Provenance: each value below was estimated by a machine-learned model emulating the named method, and none was calculated or measured. Some random noise has been added.

Here the Eb (positive = bound) for neutral defects for Al on La's site next to Si on La's site in hexagonal La2O3 (P-3m1) is given by estimated HSE06 as 0.4 eV.
The estimated HSE06 number for the pair binding energy (> 0 is attractive) for neutral pair from neutral constituents of a C–Sb defect pair (C_O–Sb_O) in α-tin(II) oxide is about 0.5 eV.
The estimated HSE06 number for the binding energy (positive if they attract) (between neutral defects) of the Te(O)–Hf(Ce) complex in ceria (cerium dioxide) (No. 225) is about 0.9 eV.
For reference, the estimated HSE06 complex binding energy (energy cost of separating the pair) for neutral pair from neutral constituents for a Li interstitial defect next to an Ag interstitial defect in calcium fluoride (Fm-3m, no. 225) is 0.7 eV.
Method: estimated HSE06; property: binding energy (positive means attraction) for neutral pair from neutral constituents; structure: a defect pair of Ca at the B position and a Ti interstitial in cubic boron arsenide; value: 3.1 eV.
In the estimated HSE06 description of a complex of substitutional tungsten on the cadmium site and a vacant tellurium site (W_Cd–Va_Te) in zincblende CdTe (No. 216), the E_bind (energy released on pairing) for neutral pair from neutral constituents is 0.3 eV.
Turning to Y on Ga's site next to interstitial O in zinc-blende GaAs (F-43m), the estimated HSE06 binding energy (positive if they attract) (between neutral defects) amounts to 1.1 eV.
Checked the estimated HSE06 E_bind for neutral pair from neutral constituents (> 0 is attractive) for the Zr-Bi pair (Zr_i–Bi_In) in zinc-blende InP and got 0.80 eV.
Turning to Sc on Ga's site next to interstitial Hf in wurtzite GaN (P63mc), the estimated HSE06 binding energy (positive if they attract) (between neutral defects) amounts to 0.8 eV.
Next is a Li–Te defect pair (Li$_{\mathrm{i}}$–Te$_{\mathrm{S}}$) in 2H-MoS$_{2}$ (P6$_{3}$/mmc), where estimated HSE06 puts the pairing energy (neutral defects, isolated defects minus complex) at 0.53 eV.
